Machine-learning estimates, not calculations

With ML-predicted r²SCAN+rVV10, we obtain for MgWO<sub>4</sub> (010) (P2/c) deposited on CaSb<sub>2</sub>O<sub>6</sub> (11-20) (P-31m) a W<sub>sep</sub> of 1.42 J/m2.

Calculations on P6422 TaSi2(0001) on I4/mmm Na2HgO2(110) with ML-predicted r²SCAN+rVV10 (remark: this method failed a lab check: work of separation) yield a W<sub>sep</sub> of 2.32 J/m2.

With ML-predicted r²SCAN+rVV10, we obtain for HfB<sub>12</sub> (100) (Fm-3m) deposited on K<sub>2</sub>Se<sub>3</sub> (010) (Cmc2<sub>1</sub>) (remark: this method failed a lab check: work of separation) a W<sub>sep</sub> of 1.95 J/m2.

Calculations on Pd<sub>4</sub>Se (100) (P-42<sub>1</sub>c) deposited on Y<sub>2</sub>BiO<sub>2</sub> (001) (I4/mmm) with ML-predicted r²SCAN+rVV10 yield a W<sub>sep</sub> of 3.43 J/m2.

Calculations on BeF<sub>2</sub> (10-11) (P3<sub>1</sub>21) deposited on Se (10-10) (P3<sub>1</sub>21) with ML-predicted r²SCAN+rVV10 yield a W<sub>sep</sub> of 0.26 J/m2.

With ML-predicted r²SCAN+rVV10, we obtain for Pm-3m PdCu3(110) on Fm-3m Ir(111) a W<sub>sep</sub> of 3.83 J/m2.

Calculations on Cu<sub>3</sub>Au (111) (Pm-3m) deposited on Mo (111) (Im-3m) with ML-predicted r²SCAN+rVV10 yield a W<sub>sep</sub> of 3.52 J/m2.

Calculations on Bi<sub>2</sub>Ir<sub>2</sub>O<sub>7</sub> (111) (Fd-3m) deposited on HfGe<sub>2</sub> (010) (Cmcm) with ML-predicted r²SCAN+rVV10 yield a W<sub>sep</sub> of 3.43 J/m2.

With ML-predicted r²SCAN+rVV10, we obtain for Pnma IrGe(001) on Im-3m Li(110) a W<sub>sep</sub> of 2.58 J/m2.

Calculations on ZnSe (110) (F-43m) deposited on LaSF (001) (P4/nmm) with ML-predicted r²SCAN+rVV10 yield a W<sub>sep</sub> of 0.28 J/m2.

With ML-predicted r²SCAN+rVV10, we obtain for Cu<sub>3</sub>Au (100) (Pm-3m) deposited on CaTiO<sub>3</sub> (010) (Pnma) (remark: this method failed a lab check: work of separation) a W<sub>sep</sub> of 1.71 J/m2.

Calculations on W<sub>2</sub>C (101) (Pbcn) deposited on CdSnAs<sub>2</sub> (101) (I-42d) with ML-predicted r²SCAN+rVV10 (remark: this method failed a lab check: work of separation) yield a W<sub>sep</sub> of 2.8 J/m2.

Calculations on Mg (10-10) (P6<sub>3</sub>/mmc) deposited on Sc<sub>2</sub>O<sub>2</sub>S (0001) (P6<sub>3</sub>/mmc) with ML-predicted r²SCAN+rVV10 (remark: this method failed a lab check: work of separation) yield a W<sub>sep</sub> of 0.72 J/m2.

With ML-predicted r²SCAN+rVV10, we obtain for K(110) on HfN(001) (rock salt structure) (remark: this method has passed no lab check, and failed one on pairs that react) a W<sub>sep</sub> of 0.57 J/m2.

With ML-predicted r²SCAN+rVV10, we obtain for PdTe (10-10) (P6<sub>3</sub>/mmc) deposited on Ag (100) (Fm-3m) a W<sub>sep</sub> of 1.46 J/m2.

Calculations on IrO<sub>2</sub> (101) (P4<sub>2</sub>/mnm) deposited on NbB<sub>2</sub> (11-20) (P6/mmm) with ML-predicted r²SCAN+rVV10 yield a W<sub>sep</sub> of 3.57 J/m2.